ML estimates for materials that may not exist:

compound  symmetry  theory  ionic permittivity
BaTeS$_{3}$  Pna2$_{1}$  ML-r2SCAN and r2SCAN+rVV10  7.4